{"formula": "Bi1 Ni2 O6 V1", "sg": "Cmcm", "case": "(010) surface plane, from the bulk band edges", "xc": "ML-r2SCAN meta-GGA", "ionization energy [eV]": 6.50}